Estimated by a model fitted to DFT

At the surrogate r2SCAN+rVV10 level, VRh3(110) with a Fe(110) overlayer shows a work of separation W_sep of 4.8 J/m².